Machine-learning estimates, not calculations

According to ML-r²SCAN, diffusion of the Y_Si-Vac_Si complex in 3C-silicon carbide (q=+3) has a migration barrier of 5.15 eV.
According to ML-estimated HSE06, a pair made of interstitial Li and Sn at the Ga position (Li_i–Sn_Ga) in β-gallium(III) oxide (C2/m, monoclinic) has a pair binding energy (positive = bound) for neutral pair from neutral constituents of -0.27 eV.
At the ML-estimated HSE06 level, a pair made of interstitial H and a substitutional Br impurity (H_i–Br_Ge) in germanium (remark: shallow levels aren't counted) shows a transition level ε(+2/+1) measured from the VBM of 0.38 eV.
According to ML-estimated HSE06, a pair made of interstitial F and W at the Zr position (F_i–W_Zr) in monoclinic zirconium dioxide has a pair binding energy (positive = bound) for (W_Zr–F_i)^{+2} from W_Zr^{+2} + F_i^{0} of -0.01 eV.
At the surrogate HSE06 level, In migration by the interstitial mechanism in CdTe (F-43m) (zinc-blende, charge +1) shows a migration barrier of 0.9 eV.
At the ML-HSE06 level, a pair made of interstitial O and F at the Si position (O_i–F_Si) in zinc-blende Si0.5Ge0.5 (ordered alloy) shows a pair binding energy (positive = bound) for E_F at the VBM of 0.79 eV.
According to surrogate HSE06, a pair made of interstitial Na and S at the N position (Na_i–S_N) in h-boron nitride (remark: shallow levels aren't counted) has a transition level ε(+2/+1) measured from the VBM of 3.22 eV.
At the estimated r²SCAN level, Bi_i migration in diamond-cubic carbon (q=+1) shows a migration barrier of 5.15 eV.
According to ML-r²SCAN, Au_i migration in monoclinic hafnia (q=+1) has a migration barrier of 2.36 eV.
At the surrogate HSE06 level, a pair made of interstitial Mn and Ca at the Al position (Mn_i–Ca_Al) in α-aluminum oxide (remark: shallow levels aren't counted) shows a transition level ε(+1/0) measured from the VBM of 3.93 eV.
At the ML-predicted HSE06 level, a pair made of Nb at the Mo position and As at the S position (Nb_Mo–As_S) in 2H-molybdenum disulphide (P6_3/mmc, hexagonal) (remark: shallow levels aren't counted) shows a transition level ε(0/−1) measured from the VBM of 0.36 eV.
According to ML-HSE06, a pair made of P at the N position and Al at the Si position (P_N–Al_Si) in disilicon dinitride oxide (Cmc2_1, orthorhombic) has a pair binding energy (positive = bound) for (Al_Si–P_N)^{0} from Al_Si^{-1} + P_N^{+1} of 1.09 eV.